According to ML-r2SCAN+U, CuBe₄O₄F in P3̄m1, trigonal (remark: without LO-TO splitting) has a maximum zone-center phonon frequency (no LO-TO splitting) of 972 cm^-1.